Predictions of a model fitted to DFT for materials that may not exist (not calculations):

When melt-quenched amorphous Se0.67Te0.2Hf0.13 is calculated with ML-r2SCAN+rVV10 (remark: a learned potential made the glass), the density ρ is 5.4 g/cm³.

When melt-quenched amorphous Ca0.48Ge0.38Si0.14O1.52 is calculated with ML-r2SCAN+rVV10 (remark: a learned potential made the glass), the density ρ is 3.6 g/cm³.

When a-Co0.73P0.15Ge0.12 is calculated with ML-r²SCAN (remark: a learned potential made the glass), the density ρ is 8.3 g/cm³.

We ran ML-r2SCAN+rVV10 on melt-quenched amorphous Te0.53Se0.37Ga0.1 (remark: a learned potential made the glass) and found that its density ρ is 5.2 g/cm³.

When amorphous Al55Si35La10 oxynitride with 22% N is calculated with ML-r2SCAN+rVV10 (remark: a learned potential made the glass), the density ρ is 3.4 g/cm³.

We ran ML-r2SCAN+rVV10 on amorphous Zn45In42Sb13 oxide (remark: a learned potential made the glass) and found that its density ρ is 6.3 g/cm³.

We ran ML-r2SCAN+rVV10 on melt-quenched amorphous aluminum silicon titanium oxynitride (Al0.62Si0.27Ti0.11O0.692N0.665) (remark: a learned potential made the glass) and found that its density ρ is 3.2 g/cm³.

We ran ML-r2SCAN+rVV10 on melt-quenched amorphous Ge0.56S0.31Se0.13 (remark: a learned potential made the glass) and found that its density ρ is 4.2 g/cm³.

We ran ML-r2SCAN+rVV10 on amorphous Ba oxide (remark: a learned potential made the glass) and found that its density ρ is 5.5 g/cm³.

When amorphous Ir84B10Nb6 oxide is calculated with ML-r2SCAN+rVV10 (remark: a learned potential made the glass), the density ρ is 7.7 g/cm³.

When a-Co0.51Ta0.33B0.16 is calculated with ML-r²SCAN (remark: a learned potential made the glass), the density ρ is 12.5 g/cm³.

We ran ML-r2SCAN+rVV10 on melt-quenched amorphous Se0.57In0.43 (remark: a learned potential made the glass) and found that its density ρ is 5.7 g/cm³.

When a-Fe0.78P0.09Co0.07B0.06 is calculated with ML-r²SCAN (remark: a learned potential made the glass), the density ρ is 7.4 g/cm³.

When amorphous Si57B24Na19 oxide is calculated with ML-r2SCAN+rVV10 (remark: a learned potential made the glass), the density ρ is 2.2 g/cm³.

When amorphous Si55B23Ba22 oxynitride with 14% N is calculated with ML-r2SCAN+rVV10 (remark: a learned potential made the glass), the density ρ is 3.2 g/cm³.

When melt-quenched amorphous niobium zirconium oxynitride (Nb0.6Zr0.4O0.92N0.92) is calculated with ML-r2SCAN+rVV10 (remark: a learned potential made the glass), the density ρ is 5.4 g/cm³.

We ran ML-r2SCAN+rVV10 on melt-quenched amorphous BAlOx (B:Al = 78:22) (remark: a learned potential made the glass) and found that its density ρ is 2.0 g/cm³.

We ran ML-r2SCAN+rVV10 on amorphous Si63Y20Zn17 oxynitride with 39% N (remark: a learned potential made the glass) and found that its density ρ is 3.7 g/cm³.

We ran ML-r2SCAN+rVV10 on amorphous In74Zn16Si10 oxide (remark: a learned potential made the glass) and found that its density ρ is 6.3 g/cm³.

When amorphous 32.2Al$_{2}$O$_{3}$·47.9ZrO$_{2}$·15.1HfO$_{2}$·4.8B$_{2}$O$_{3}$ is calculated with ML-r2SCAN+rVV10 (remark: a learned potential made the glass), the density ρ is 4.9 g/cm³.

When melt-quenched amorphous silicon aluminum oxynitride (Si0.94Al0.06O1.408N0.374) is calculated with ML-r2SCAN+rVV10 (remark: a learned potential made the glass), the density ρ is 2.5 g/cm³.

When melt-quenched amorphous Zn0.35Ta0.35Te0.3O1.82 is calculated with ML-r2SCAN+rVV10 (remark: a learned potential made the glass), the density ρ is 6.4 g/cm³.

When amorphous As16P14Sb14Te56 is calculated with ML-r2SCAN+rVV10 (remark: a learned potential made the glass), the density ρ is 5.4 g/cm³.

When a-Co0.59Fe0.29B0.12 is calculated with ML-r²SCAN (remark: a learned potential made the glass), the density ρ is 8.2 g/cm³.